Estimated by a model fitted to DFT

compound; symmetry; case; method; result
low quartz (SiO2); -; interstitial Cu as a nearest neighbour of Nb at a site normally held by Si; ML-HSE06; binding energy (positive if they attract) (between neutral defects) 2.66 eV
Hf0.5Zr0.5O2 in hafnia's polar orthorhombic form, with Hf and Zr in alternate (001) planes; -; complex of an Al atom occupying a Hf site and Sr at a Hf site; surrogate HSE06; stabilization energy of the pair in Al_Hf(-1) + Sr_Hf(0) → Al_Hf–Sr_Hf(-1) 1.43 eV
diamond; -; complex of substitutional Ge on the C site and a vacancy on the C sublattice at nearest-neighbour separation; surrogate HSE06; pair binding energy at total charge +1 5.86 eV
zinc-blende InP; -; Ga on P's site next to interstitial Na; estimated HSE06; binding energy (positive if they attract) (Ga_P(+1) + Na_i(+1) → Ga_P–Na_i(+2)) -0.04 eV
o-HfO2; Pca21; Al_Hf-Te_O pair; surrogate HSE06; pair binding energy (Al_Hf(-1) + Te_O(-2) → Al_Hf–Te_O(-3)) 0.82 eV
InGaZnO4; P2/m; Al on Ga's site next to Ta on Zn's site, an ordered alloy; ML-estimated HSE06; stabilization energy of the pair in Al_Ga(0) + Ta_Zn(+3) → Al_Ga–Ta_Zn(+3) 0.04 eV
tetragonal GeO2; -; interstitial chlorine beside hafnium substituting for germanium; ML-predicted HSE06; fixed-charge binding energy for Hf_Ge(0) + Cl_i(+1) → Hf_Ge–Cl_i(+1) 0.39 eV
zinc-blende GaP; -; I on P's site next to Si on Ga's site; surrogate HSE06; pair binding energy at total charge +3 -0.97 eV
α-Al2O3; -; nearest-neighbour configuration of interstitial Cl and a single Na atom replacing Al; ML-HSE06; binding energy for Na_Al(-2) + Cl_i(0) → Na_Al–Cl_i(-2) 0.72 eV
wurtzite BeO; P63mc; C on Be's site next to interstitial Cu; ML-estimated HSE06; association energy for C_Be(-2) + Cu_i(-1) → C_Be–Cu_i(-3) 4.05 eV
3C-SiC; F-43m; nearest-neighbor pair of a copper atom at an interstitial site and a gallium atom occupying a silicon site; surrogate HSE06; binding energy (positive if they attract) (between neutral defects) 2.77 eV
diamond cubic silicon; -; lithium interstitial paired with the vanadium interstitial; ML-estimated HSE06; binding energy (positive if they attract) (Li_i(+1) + vanadium_i(+1) → Li_i–vanadium_i(+2)) -0.05 eV